The numbers that follow are not calculations or measurements: all are machine-learned estimates of what the specified method would give. Some random noise has been added.

Question: For the first-neighbour pair formed by substitutional Sc on the Ge site and B on the Si sublattice in SiGe (F-43m) (remark: all defects neutral), what is the defect-defect binding energy in ML-HSE06? Answer: about 1.2 eV.
The entry for the Co interstitial bound to a vacant site bordered by three Se in substitutional positions in Ge records the ML-HSE06 attachment energy (one extra neutral interstitial joining a neutral cluster, positive if bound) as 1.92 eV.
According to ML-HSE06, the binding energy (energy released when two neutral defects form a neutral pair) for an interstitial Ni atom and one Mn atom in an interstitial position on neighbouring sites in Si (Fd-3m) equals 0.97 eV.
According to ML-HSE06, the trap binding energy (last interstitial only, all species neutral, positive if trapped) for the vanadium interstitial bound to a vacancy decorated with four B on adjacent substitutional sites in germanium equals 3.9 eV.
ML-HSE06 puts the pair binding energy (energy of the isolated neutral defects minus that of the neutral pair) for interstitial W immediately neighbouring Ge on a host lattice site in Si (Fd-3m) at 0.3 eV.
The binding energy (energy released when two neutral defects form a neutral pair) obtained with ML-HSE06 for substitutional Cl immediately neighbouring a substitutional F atom in Ge (Fd-3m) is 2.0 eV.
Question: For SiGe, ordered as zinc blende (the real alloy is random) containing an extra C atom between lattice sites and N on the Si sublattice as nearest neighbours (remark: all defects neutral), what is the pair binding energy in ML-HSE06? Answer: 2.56 eV.
With exchange and correlation described by ML-HSE06, the defect-defect binding energy for a complex of Zr occupying one Ge site and vanadium occupying one Si site at nearest-neighbour separation in SiGe (F-43m) (remark: all defects neutral) is 2.5 eV.
Result for a dopant-vacancy complex of composition GeIn3V in Si (Fd-3m), ML-HSE06 level, overall cluster binding energy (all species neutral, positive when more stable than the fully separated parts): 5.50 eV.
